About these data: all values are estimated by a machine-learned model of the named method and are neither calculated nor measured. Some random noise has been added.

For interstitial Pd next to interstitial S in zinc-blende GaAs (F-43m), the binding energy (positive if they attract) (between neutral defects) at the ML-estimated HSE06 level of theory is about 1.1 eV.
Within ML-estimated HSE06, the binding energy (positive if they attract) (between neutral defects) for an Al vacancy defect complexed with Ag in an interstitial position in rhombohedral perovskite lanthanum aluminate comes to 7.8 eV.
What does ML-estimated r2SCAN give for the relaxed work of separation (cost per unit area of detaching the film, with the impurity on the more favourable face) of an interface holding Mn at a dose of 1.1e15 cm^-2 between AgMg(110) and orthorhombic perovskite-structured LaScO3(100) (remark: not checked against measurements)? 1.99 J m-2.
What does ML-estimated HSE06 give for the binding energy (positive if they attract) (between neutral defects) of the Ru-Ta pair (Ru<sub>i</sub>–Ta<sub>Al</sub>) in AlN (aluminum nitride)? 0.31 eV.
Within the ML-estimated HSE06 approximation, the binding energy (positive if they attract) (between neutral defects) for a defect pair of Ag at the Al position and As at the N position in wurtzite aluminium nitride (P63mc) takes the value about 1.8 eV.
Our ML-estimated HSE06 estimate of the pair binding energy for neutral defects (energy released on pairing) for a vacancy of Al next to Re on Al's site in α-Al2O3 (R-3c) is 4.08 eV.
Applied to one C atom in an interstitial position added to a vacant site bordered by two N in substitutional positions in diamond-cubic Ge, ML-estimated HSE06 gives the interstitial trapping energy (energy before capture minus energy after, neutral charge states throughout) as 2.87 eV.
If you need the E_bind (energy released on pairing) for neutral defects for the C–Ru complex (C_O–Ru_i) in α-quartz GeO2 (#152), ML-estimated HSE06 gives about 5.06 eV.
Applied to vanadium in an interstitial position paired with a substitutional Nb impurity at the Si site in quartz (SiO2) (P3221, #154), ML-estimated HSE06 gives the binding energy of the complex for neutral defects (positive means attraction) as 1.6 eV.
For the V_O–Wᵢ pair in θ-Al₂O₃ (C2/m, No. 12), the binding energy (positive if they attract) (between neutral defects) expected from ML-estimated HSE06 is 3.72 eV.
For a defect pair in monolayer WSe2 with Mg on the W sublattice next to Sb on the Se sublattice, the binding energy (cost of moving the two defects far apart, all species neutral) expected from ML-estimated HSE06 is about 1.00 eV.
The ML-estimated r2SCAN number for the relaxed work of separation (impurity left on the energetically preferred surface) of the Nb(110)/SrO-terminated cubic perovskite-structured SrTiO3(001) junction incorporating an amount of S equivalent to 1/2 ML (remark: not checked against measurements) is 0.4 J m-2.
Note that the ML-estimated r2SCAN relaxed separation energy per unit area for the Bi(0001)/zircon-structured ZrSiO4(101) boundary decorated with 1.62 ML of S (remark: not checked against measurements) is 0.6 J m-2.
Density functional theory with ML-estimated HSE06 puts the complex binding energy (neutral pair from neutral constituents, > 0 is attractive) for the Nb_{Ge}–W_{Ge} complex in diamond-cubic Ge (Fd3̄m, cubic) at 1.3 eV.
When the Cr(110)/TaN(001) (rock salt type) interface after the addition of 5.2 Ti atoms per square nanometre (remark: this method has passed no lab check, and failed one on pairs that react) is treated with ML-estimated r2SCAN+rVV10, the relaxed work of separation is 2.7 J m-2.
Applied to the PtSi/Ge(111) interface with a substitutional P atom (remark: an idealized interface), ML-estimated r2SCAN gives the interfacial dopant segregation energy as -1.0 eV.
